Rough figures, taken from calculations and perturbed at random

Task: estimate the approximate HSE06 result for substitutional F on the O sublattice diffusing with a O vacancy in the +3 charge state in HfO2 (polar orthorhombic) (remark: The guest and the vacancy have formal charges of one sign, so they may repel, and be kept together only by the definition).
Answer: migration barrier (along [0 0 1]) 0.79 eV

Task: estimate the approximate HSE06 result for a vacancy of O next to a vacancy of O in α-Al2O3.
Answer: binding energy (positive if they attract) (v_O(+1) + v_O(+1) → v_O–v_O(+2)) 0.54 eV

Task: estimate the approximate HSE06 result for a nearest-neighbor pair of a titanium atom occupying a zirconium site and substitutional calcium on the zirconium sublattice in monoclinic ZrO2 (remark: the host may rearrange around Ca_Zr–Ti_Zr(0)).
Answer: 0/-2 thermodynamic level (from VBM) 1.14 eV